| Formula | Space group | System | Functional | Remark | Result |
|---|---|---|---|---|---|
| YAlO3 | P6_3cm | (10-10) surface plane, from the bulk band edges | ML-HSE06 | - | ionization potential 6.15 eV |
| Ba2Ti3O8 | Pmmn | Ba–O exchange defect, charge: 0 | ML-r2SCAN | - | E_f (close antisite pair) 7.85 eV |
| Zn6Se5S | C2/m | sulfur vacancy | ML-HSE06 | further charges may be stable | transition level ε(+/0) measured from the VBM 1.28 eV |
| MoMnRhSi | F-43m | - | ML-r2SCAN | - | formation energy from the elements -0.39 eV atom⁻¹ |
| CsNaSe | Pnma | (100) surface plane | ML-r2SCAN+rVV10 | - | ionization potential 2.60 eV |
| BaNb2O6 | C2/m | (10-1) surface plane, from the bulk band edges | ML-r2SCAN | - | ionization potential 7.07 eV |
| Ni(111) coating on TiO2-terminated SrTiO3(001) | - | - | ML-r2SCAN+rVV10 with HSE06 band edges | - | Ec − EF at the interface 0.40 eV |
| KNbO3/Ba0.5Pb0.5TiO3 on SrTiO3(001) | - | - | an ML model of a dielectric-dependent hybrid+SOC | this method failed a lab check | conduction band offset of Ba0.5Pb0.5TiO3 with respect to KNbO3 0.52 eV |
| LaSiC6 | P2/m | (100) surface | ML-r2SCAN | - | vacuum work function 3.44 eV |
| LaFeTeO6 | P-31c | - | ML-r2SCAN+U and HSE06 | - | ε_inf 3.87 |
| Mg3Zn2Bi4 | C2/m | - | ML-r2SCAN+rVV10 | - | bulk modulus 41.1 GPa |
| KLiHfCl6 | P3 | - | ML-HSE06 | - | estimated band gap 5.71 eV |
| amorphous Si45La44Al11 oxynitride with 23% N | - | - | ML-HSE06 | a learned potential made the glass | estimated gap with tail states 4.36 eV |
| SiO2/HfO2 (amorphous, oxide dipole layer with Tm/Ge = 50/50) | - | - | ML-r2SCAN | a learned potential made the glass; this method failed a lab check; the HfO2 is largely crystalline | gate threshold voltage shift -0.129 V |
| Ba2MnTiO5 | Ima2 | - | ML-r2SCAN | - | formation energy from the elements -2.95 eV atom⁻¹ |
| rhombohedral Fe2O3(01-12)/orthorhombic SnS(100) | - | - | ML-r2SCAN+rVV10 | this method failed a lab check | work of separation 0.63 J/m^2 |
| Mg9Mn2Cd3Ga12Te8S24 | P-1 | (010) surface plane | ML-r2SCAN+rVV10 | - | ionization potential 5.60 eV |
| amorphous 60.7SiO2·34.6CaO·4.7La2O3 | - | - | ML-r2SCAN+rVV10 | a learned potential made the glass | Young's modulus E 71 GPa |
| Sr2SnSiAs4 | C2/c | - | ML-r2SCAN, quasi-harmonic to first order | - | mean linear thermal expansion coefficient at 300 K from r2SCAN 13.1 ppm/K |
| TlCo(HSeO2)3 | P6_322 | - | ML-HSE06 | - | ε_inf 3.56 |
| NaSnMg2Cr4Si4 | P4mm | - | ML-r2SCAN | - | estimated band gap 0.00 eV |
| Tl7Ru8O28 | R-3m | - | ML-r2SCAN | - | unscreened plasma frequency 1.41 eV |
| Li3Mg6B6Ir2O25 | Cm | neutral oxygen vacancy, μ_O at the O-rich limit | ML-r2SCAN | - | E_f 0.42 eV |
| Sr4Ca2Al2Ga | P2/m | - | ML-r2SCAN | - | estimated band gap 0.00 eV |
| La3Pd7Ge4 | C2/m | - | ML-r2SCAN | - | unscreened plasma frequency 2.69 eV |
| Ra2SrIrO6 | I4/m | - | ML-r2SCAN | - | formation energy from the elements -2.27 eV atom⁻¹ |
| amorphous SrO on monolayer MoSe2 | - | - | ML-r2SCAN with hybrid band edges | a learned potential made the glass; this method failed a lab check | electron barrier height 2.43 eV |
| Y3Ga/a-HfO2, with 7 O/nm² at the interface | - | - | ML-r2SCAN | a learned potential made the glass; this method failed a lab check | metal gate effective work function 3.30 eV |
| amorphous Al65W28Ni7 oxide | - | - | ML-r2SCAN+rVV10 | a learned potential made the glass | mass density ρm 4.63 g/cc |
| HfZr3Zn4 | P4/mmm | - | ML-r2SCAN | - | intrinsic resistivity at 300 K 41.3 μΩ·cm |
| AgAlTeSe | Cc | (001) surface plane, from the bulk band edges | ML-r2SCAN | - | ionization potential 5.64 eV |
| Ba4OCl6 | P6_3mc | vacancy-mediated barium self-diffusion, ion charge: 2, path: the easiest | ML-HSE06 on a learned potential's paths | - | migration energy barrier 1.07 eV |